# Learned estimates of DFT results

With ML-HSE06, we obtain for CuLu<sub>3</sub>O<sub>5</sub> (R-3, rhombohedral) an estimated VBM–CBM gap of 3.55 eV. Calculations on ScLa<sub>3</sub>Te<sub>4</sub> (Cmmm, orthorhombic) with ML-r2SCAN+rVV10 yield a ħω_p of 4.44 eV.